Machine-learning estimates, not calculations

hexagonal MoC(10-10) deposited on wurtzite CuI(11-20) by ML-predicted r²SCAN+rVV10 (remark: this method failed a lab check: work of separation) => work per unit area to separate the interface into two free surfaces 1.2 J m-2
hexagonal SrPd5(11-21) deposited on hexagonal Ti2AlC(0001) by ML-predicted r²SCAN+rVV10 => work per unit area to separate the interface into two free surfaces 4.3 J m-2
oP10-CrB4(001) deposited on α-Ti3SiC2(0001) by ML-predicted r²SCAN+rVV10 => work per unit area to separate the interface into two free surfaces 5.2 J m-2
orthorhombic ZrGe2(010) deposited on hexagonal NiAs(10-11) by ML-predicted r²SCAN+rVV10 => work per unit area to separate the interface into two free surfaces 2.9 J m-2
tetragonal Zr5Te4(110) deposited on hexagonal CaIn2P2(10-12) by ML-predicted r²SCAN+rVV10 (remark: this method failed a lab check: work of separation) => work per unit area to separate the interface into two free surfaces 1 J m-2
hexagonal VB2(10-11) deposited on cubic Na2Se(111) by ML-predicted r²SCAN+rVV10 (remark: this method failed a lab check: work of separation) => work per unit area to separate the interface into two free surfaces 0.6 J m-2
orthorhombic PbZrO3(100) deposited on tetragonal SnF4(001) by ML-predicted r²SCAN+rVV10 => work per unit area to separate the interface into two free surfaces 0.6 J m-2
orthorhombic PtSi(011) deposited on rock-salt NaH(100) by ML-predicted r²SCAN+rVV10 (remark: this method failed a lab check: work of separation) => work per unit area to separate the interface into two free surfaces 1.1 J m-2
cubic MgAu(110) deposited on tetragonal TmOI(001) by ML-predicted r²SCAN+rVV10 (remark: this method failed a lab check: work of separation) => work per unit area to separate the interface into two free surfaces 0.5 J m-2
cubic TbHg(110) deposited on tetragonal Ba2OTe(001) by ML-predicted r²SCAN+rVV10 (remark: this method failed a lab check: work of separation) => work per unit area to separate the interface into two free surfaces 0.7 J m-2
tetragonal MnAl(001) deposited on rutile IrO2(110) by ML-predicted r²SCAN+rVV10 => work per unit area to separate the interface into two free surfaces 4.3 J m-2
Fm-3m Al(111) on I-42m Cu2ZnGeSe4(103) by ML-predicted r²SCAN+rVV10 (remark: this method failed a lab check: work of separation) => work per unit area to separate the interface into two free surfaces 0.9 J m-2
orthorhombic Nb3B4(001) deposited on hexagonal PtSb(10-11) by ML-predicted r²SCAN+rVV10 => work per unit area to separate the interface into two free surfaces 3.8 J m-2
Pnma Cr3C2(001) on P312 SrGeTeO6(11-20) by ML-predicted r²SCAN+rVV10 (remark: this method failed a lab check: work of separation) => work per unit area to separate the interface into two free surfaces 3.8 J m-2
Fm-3m Rh2P(111) on I-42d MgSiAs2(110) by ML-predicted r²SCAN+rVV10 (remark: this method failed a lab check: work of separation) => work per unit area to separate the interface into two free surfaces 1.7 J m-2
Sr(001) on Si-ended CoSi(111) (FeSi structure) by ML-predicted r²SCAN+rVV10 (remark: this method has passed no lab check, and failed one on pairs that react) => reversible work per unit area to separate the interface into two free surfaces 2.3 J m-2
F-43m CdS(110) on I-43d Sc4C3(110) by ML-predicted r²SCAN+rVV10 => work per unit area to separate the interface into two free surfaces 2 J m-2
hexagonal Re(10-10) deposited on fcc Pb(111) by ML-predicted r²SCAN+rVV10 => work per unit area to separate the interface into two free surfaces 2.5 J m-2
tetragonal Ti5Te4(110) deposited on orthorhombic antiperovskite Ba3GeO(010) by ML-predicted r²SCAN+rVV10 (remark: this method failed a lab check: work of separation) => work per unit area to separate the interface into two free surfaces 1 J m-2
TiSi2(001) [Cmcm] deposited on orthorhombic YSi(010) by ML-predicted r²SCAN+rVV10 => work per unit area to separate the interface into two free surfaces 1.9 J m-2
cubic Ar(100) deposited on cubic RbCl(100) by ML-predicted r²SCAN+rVV10 => work per unit area to separate the interface into two free surfaces 0.1 J m-2
bcc Li(110) deposited on α-Ga(111) by ML-predicted r²SCAN+rVV10 => work per unit area to separate the interface into two free surfaces 1.8 J m-2
fcc Pb(110) deposited on monoclinic BeP2(110) by ML-predicted r²SCAN+rVV10 (remark: this method failed a lab check: work of separation) => work per unit area to separate the interface into two free surfaces 0.7 J m-2
cubic Nb3Pt(110) deposited on tetragonal ZrO2(001) by ML-predicted r²SCAN+rVV10 (remark: this method failed a lab check: work of separation) => work per unit area to separate the interface into two free surfaces 2.9 J m-2
tetragonal CoPt(100) deposited on rhombohedral SnSb2Te4(0001) by ML-predicted r²SCAN+rVV10 (remark: this method failed a lab check: work of separation) => work per unit area to separate the interface into two free surfaces 2.1 J m-2
tetragonal Tb2O2Te(101) deposited on tetragonal ScPO4(100) by ML-predicted r²SCAN+rVV10 => work per unit area to separate the interface into two free surfaces 0.9 J m-2
monoclinic HfSe3(10-1) deposited on hexagonal SrIn2P2(0001) by ML-predicted r²SCAN+rVV10 => work per unit area to separate the interface into two free surfaces 1.3 J m-2
rock-salt MgO(100) deposited on δ-ZnCl2(100) by ML-predicted r²SCAN+rVV10 => work per unit area to separate the interface into two free surfaces 0.6 J m-2
bcc Mo(110) deposited on hexagonal Ru(10-10) by ML-predicted r²SCAN+rVV10 => work per unit area to separate the interface into two free surfaces 5.7 J m-2
orthorhombic LaFeO3(100) deposited on monoclinic Ga2Se3(010) by ML-predicted r²SCAN+rVV10 => work per unit area to separate the interface into two free surfaces 1.2 J m-2
R-3m KDyS2(10-14) on Fm-3m SrF2(110) by ML-predicted r²SCAN+rVV10 => work per unit area to separate the interface into two free surfaces 0.9 J m-2
F-43m BN(110) on Fm-3m NaI(110) by ML-predicted r²SCAN+rVV10 => work per unit area to separate the interface into two free surfaces 0.4 J m-2